Machine-learning estimates, not calculations

ML-HSE06 run on monoclinic ZrO2, Ti at a Zr site beside Ti on the Zr site finished: neutral binding energy = 0.11 eV
estimated HSE06 run on InGaZnO4 [P2/m], In on O's site next to Na on Zn's site, an ordered alloy finished: binding energy associated with In_O(+5) + Na_Zn(0) → In_O–Na_Zn(+5) = 2.87 eV
ML-estimated HSE06 run on wurtzite GaN [P63mc], Sc on Ga's site next to interstitial O (remark: shallow levels aren't counted) finished: E(+1/0) − E_VBM = 0.32 eV
ML-predicted HSE06 run on C [Fd-3m], O at an interstitial site directly beside one Be atom in place of a host C atom (remark: shallow levels aren't counted) finished: energy of the +1/0 transition above the valence band top = 0.79 eV
ML-estimated HSE06 run on zircon-type ZrSiO4, N atom at an interstitial site beside a W_Zr substitution finished: complex binding energy for total charge -2 = 0.92 eV
ML-predicted HSE06 run on cubic BN, I occupying one N site in the first coordination shell of the Si-on-B substitution (remark: shallow levels aren't counted) finished: ε(+1/0) referenced to the valence band edge = 5.33 eV
surrogate HSE06 run on zinc-blende InP, As occupying one In site with a single Si atom replacing In as its nearest neighbour finished: binding energy in the neutral charge state = 0.19 eV
surrogate HSE06 run on zinc-blende GaAs [F-43m], first-neighbour pair formed by the Ag_Ga substitutional defect and a single S atom replacing As finished: binding energy for E_F pinned at mid-gap = 1.04 eV